These calculated values have been blurred a little, so none is exact.

The approximate PBE0 data give the (−1/−2) double acceptor level above the valence band for the (Y$_\text{Hf}$ + N$_\text{O}$) complex in hafnon (hafnium silicate) as about 3.7 eV.
This section concerns Zn on Sn's site next to interstitial H in rutile SnO2 (P42/mnm), whose (0/−1) acceptor level above the valence band in approximate PBE0 is about 1.76 eV.
The approximate r2SCAN functional places the (−2/−3) triple acceptor level above the valence band for the (V$_\text{Ga}$ + Be$_\text{Ga}$) complex in gallium nitride (GaN) (remark: Be_Ga–v_Ga can rearrange into a lower defect) at 1.85 eV.
Approximate r2SCAN predicts the (+2/0) transition level above the valence band for the (F$_\text{O}$ + F$_\text{O}$) complex in hafnium silicate (HfSiO$_{4}$) (I4$_{1}$/amd, tetragonal) (remark: F_O–F_O(0) has rearranged away from the named sites; the host may rearrange around F_O–F_O(0)) to be 3.76 eV.
Result for the (Nb$_\text{Zr}$ + N$_\text{O}$) complex in monoclinic zirconia, approximate PBE0 level, (+3/0) transition level above the valence band: about 2.16 eV.
